Estimates, from a fitted model

For each compound: ML-estimated band-gap energy [electronvolts]; ML-estimated compression modulus [GPa]; ML-estimated thermal conductivity k [W m⁻¹ K⁻¹]; ML-estimated formation enthalpy [eV/atom]; ML-estimated Debye temperature [K]
V₀.₁Sb₁.₉Te₃ = 0.28, 35.2, 1.0, -0.14, 163
MgP2Sn [I-42d] = 1.93, 63, 8.0, -0.42, 345
ordered MgSn₀.₅Si₀.₅P₂ = 2.03, 71, 9, -0.47, 384
Ba7Ga6Ge5S26 = 3.37, 37.2, 1.3, -1.36, 258
CrI4O = 0.92, 17.4, 1.1, -0.65, 139
K₂In₂SnS₆ = 2.57, 21.5, 1.1, -0.97, 199
Li₂Mg₃(SeO₃)₄ = 5.54, 49.7, 2.0, -1.84, 400
orthorhombic EuCuAsO₃ [Cmcm, no. 63] = 1.81, 63, 2.0, -1.95, 294
GeAl₆Te₁₀ = 1.56, 26.8, 1.2, -0.58, 194
Na₂V₁₈O₃₉ = 0.84, 102, 2.5, -2.47, 498
Na0.73Li0.27NiO2 = 0.66, 114, 5.3, -1.49, 482
CdSc₀.₁₆Ga₁.₈₄O₄ = 3.70, 175, 5.9, -2.11, 438
cubic Ga₀.₁₅Al₀.₈₅As [F4̄3m, no. 216] = 2.22, 74, 21, -0.57, 376
PbBr3 = 2.52, 16.8, 0.47, -0.78, 111
Ir₀.₇Nb₀.₃As₂ = 0.53, 169, 9, -0.53, 366
Cu₂ZnSn₀.₆₆Si₀.₃₄S₄ = 1.82, 78, 2.4, -0.62, 322
BeGa₂Se₄ = 2.96, 54, 4.4, -0.81, 291
CuVN₂ = 0.82, 174, 12, -0.45, 475
Tl₃PO₄ = 3.25, 20.4, 1.2, -1.63, 148
Na₂Ga₂Sn₀.₉Ge₀.₁S₆ = 2.82, 24.7, 1.4, -0.98, 230
Na₂Ga₂SiS₆ = 3.64, 29.2, 1.4, -1.11, 268
rhombohedral Ca₂.₈Mg₀.₂CrCoO₆ [R3̄c, no. 167] = 2.06, 140, 2.0, -2.68, 501
Cr₀.₆₃Ga₀.₃₇CuO₂ = 2.93, 165, 3.9, -1.69, 461
Ti₀.₉₉₅Co₀.₀₀₅O₂ = 3.18, 214, 7.7, -3.26, 772